To the reader: each result here is what a machine-learned model estimates the named functional would give, not a calculation or measurement. Some random noise has been added.

The ML-r²SCAN functional places the minimum segregation energy (interface minus semiconductor interior, at the most favourable site) for Se substituting for Si at the silicon(110) face beneath a layer of YIn₃ (relaxed from COD 1539399) (remark: an idealized interface) at about -3.2 eV.
For an extra H atom between lattice sites at the NbPtSi/silicon(001) interface (remark: an idealized interface), the dopant segregation energy (best interface site relative to the semiconductor interior, negative if the interface is preferred) at the ML-r²SCAN level of theory is -0.5 eV.
Within the ML-r²SCAN approximation, the interface segregation energy for a single Ga atom replacing Ge in the interfacial region of ruthenium/germanium(001) (remark: an idealized interface) takes the value -0.5 eV.
ML-r²SCAN predicts the interfacial dopant segregation energy for one Sn atom in place of a host Si atom at the erbium monosilicide (CrB type)/silicon(110) interface (remark: an idealized interface) to be -0.15 eV.
